Surrogate-model predictions (not calculations).

Task: estimate the ML-r2SCAN+rVV10 result for amorphous Si66B34 at 1.981 g/cm³ (remark: a learned potential made the glass).
Answer: formation energy 0.4 eV per atom

Task: estimate the ML-r2SCAN+rVV10 result for amorphous Si89Pb11 oxide (remark: a learned potential made the glass).
Answer: formation energy -2.9 eV per atom

Q: What does ML-r2SCAN+rVV10 give for non-crystalline Sn0.42Zn0.3Ga0.28Ox (remark: a learned potential made the glass)?
A: The formation energy is -1.8 eV per atom.

Q: What does ML-r2SCAN+rVV10 give for non-crystalline Ba–In–Te–Se (10 at.% Ba, 10 at.% In, 43 at.% Te and 37 at.% Se) (remark: a learned potential made the glass)?
A: The formation energy is -0.3 eV per atom.

Task: estimate the ML-DFT-r2SCAN result for a-Co–Ti–B (70 at.% Co, 9 at.% Ti and 21 at.% B) (remark: a learned potential made the glass).
Answer: formation energy -0.1 eV per atom

Q: What does ML-r2SCAN+rVV10 give for non-crystalline GaPOx (Ga:P = 93:7) (remark: a learned potential made the glass)?
A: The formation energy is -2.0 eV per atom.

Q: What does ML-r2SCAN+rVV10 give for non-crystalline tantalum barium lanthanum oxynitride (Ta0.8Ba0.11La0.09O1.099N0.764) (remark: a learned potential made the glass)?
A: The formation energy is -2.4 eV per atom.

Q: What does ML-r2SCAN+rVV10 give for amorphous Ge52La39Se9 (remark: a learned potential made the glass)?
A: The formation energy is -0.9 eV per atom.

Task: estimate the ML-r2SCAN+rVV10 result for amorphous Si50Al32Ni18 oxynitride with 41% N (remark: a learned potential made the glass).
Answer: formation energy -2.1 eV per atom

Task: estimate the ML-r2SCAN+rVV10 result for non-crystalline silicon hafnium oxynitride (Si0.78Hf0.22O0.687N0.875) (remark: a learned potential made the glass).
Answer: formation energy -2.0 eV per atom

Task: estimate the ML-r2SCAN+rVV10 result for amorphous In80Ca20 oxynitride with 50% N (remark: a learned potential made the glass).
Answer: formation energy -1.1 eV per atom

Q: What does ML-DFT-r2SCAN give for amorphous Fe62P25C8B5 (remark: a learned potential made the glass)?
A: The formation energy is 0.0 eV per atom.

Task: estimate the ML-r2SCAN+rVV10 result for non-crystalline As–Te–Se–S (44 at.% As, 26 at.% Te, 14 at.% Se and 16 at.% S) (remark: a learned potential made the glass).
Answer: formation energy 0.0 eV per atom

Task: estimate the ML-r2SCAN+rVV10 result for non-crystalline As–S (33 at.% As and 67 at.% S) (remark: a learned potential made the glass).
Answer: formation energy 0.0 eV per atom

Task: estimate the ML-r2SCAN+rVV10 result for non-crystalline Sb–Te–Se (53 at.% Sb, 8 at.% Te and 39 at.% Se) (remark: a learned potential made the glass).
Answer: formation energy -0.1 eV per atom

Task: estimate the ML-r2SCAN+rVV10 result for amorphous Te60Al40 oxynitride with 50% N (remark: a learned potential made the glass).
Answer: formation energy -1.2 eV per atom

Task: estimate the ML-r2SCAN+rVV10 result for non-crystalline Sn0.6Zr0.24In0.16Ox (remark: a learned potential made the glass).
Answer: formation energy -2.2 eV per atom

Q: What does ML-r2SCAN+rVV10 give for non-crystalline Ba–As–Sb–Te (31 at.% Ba, 11 at.% As, 12 at.% Sb and 46 at.% Te) (remark: a learned potential made the glass)?
A: The formation energy is -0.9 eV per atom.

Task: estimate the ML-r2SCAN+rVV10 result for non-crystalline As–Sb–Te (11 at.% As, 27 at.% Sb and 62 at.% Te) (remark: a learned potential made the glass).
Answer: formation energy 0.0 eV per atom

Task: estimate the ML-r2SCAN+rVV10 result for amorphous Ge27As14Se59 (remark: a learned potential made the glass).
Answer: formation energy -0.1 eV per atom

Q: What does ML-r2SCAN+rVV10 give for non-crystalline Ba0.57Te0.43Ox (remark: a learned potential made the glass)?
A: The formation energy is -2.2 eV per atom.

Task: estimate the ML-DFT-r2SCAN result for a-Cu–Ca–B (65 at.% Cu, 28 at.% Ca and 7 at.% B) (remark: a learned potential made the glass).
Answer: formation energy 0.0 eV per atom

Q: What does ML-r2SCAN+rVV10 give for non-crystalline silicon-carbon (85 at.% Si and 15 at.% C, 2.272 g/cc) (remark: a learned potential made the glass)?
A: The formation energy is 0.3 eV per atom.

Task: estimate the ML-r2SCAN+rVV10 result for amorphous La70Sc30 oxide (remark: a learned potential made the glass).
Answer: formation energy -3.7 eV per atom

Q: What does ML-r2SCAN+rVV10 give for non-crystalline Ca0.51Ga0.41In0.08Ox (remark: a learned potential made the glass)?
A: The formation energy is -2.6 eV per atom.

Q: What does ML-r2SCAN+rVV10 give for non-crystalline Fe–Ge–S (17 at.% Fe, 24 at.% Ge and 59 at.% S) (remark: a learned potential made the glass)?
A: The formation energy is -0.4 eV per atom.

Task: estimate the ML-r2SCAN+rVV10 result for amorphous Au34Al22Sr23Ca21 oxide (remark: a learned potential made the glass).
Answer: formation energy -2.5 eV per atom

Task: estimate the ML-r2SCAN+rVV10 result for non-crystalline Ti0.65Zr0.19Ta0.16Ox (remark: a learned potential made the glass).
Answer: formation energy -3.3 eV per atom

Q: What does ML-DFT-r2SCAN give for amorphous Co75Hf14Ni11 (remark: a learned potential made the glass)?
A: The formation energy is 0.0 eV per atom.

Q: What does ML-DFT-r2SCAN give for non-crystalline Co–Si–B (40 at.% Co, 11 at.% Si and 49 at.% B) (remark: a learned potential made the glass)?
A: The formation energy is 0.0 eV per atom.

Q: What does ML-r2SCAN+rVV10 give for non-crystalline Hf–Si–As (45 at.% Hf, 43 at.% Si and 12 at.% As) (remark: a learned potential made the glass)?
A: The formation energy is -0.6 eV per atom.

Q: What does ML-r2SCAN+rVV10 give for amorphous Ta95Sc5 oxide (remark: a learned potential made the glass)?
A: The formation energy is -3.1 eV per atom.